These calculated values have been blurred a little, so none is exact

approximate HSE06 run on wurtzite GaN, Sc at a site normally held by Ga next to Be occupying one Ga site finished: binding energy of the neutral pair = -0.18 eV
approximate HSE06 run on α-Al2O3, Si-on-Al substitution as a nearest neighbour of the Ti-on-Al substitution finished: defect-pair binding energy for Si_Al(+1) + Ti_Al(0) → Si_Al–Ti_Al(+1) = -0.34 eV
approximate HSE06 run on bixbyite Sc2O3, scandium vacancy paired with a hydrogen atom at an interstitial site finished: energy released by the reaction v_Sc(-1) + H_i(+1) → v_Sc–H_i(0) = 2.06 eV
approximate HSE06 run on HfZrO4 (Pc), Mg in place of one Hf atom beside a Ga_Hf substitution, an ordered alloy (remark: the host may rearrange around Ga_Hf–Mg_Hf(0); the host may rearrange around Mg_Hf(0)) finished: binding energy associated with Ga_Hf(0) + Mg_Hf(0) → Ga_Hf–Mg_Hf(0) = 1.47 eV